# Approximate values from a learned model for possibly hypothetical materials

Formula	Method	Remark	Separation work [J m-2]
Na(110) on NiGe(111)	ML-r²SCAN+rVV10	this method failed a lab check	1.40
Ag(001) on Ti-terminated TiB<sub>2</sub>(0001)	ML-r²SCAN+rVV10	this method failed a lab check	3.33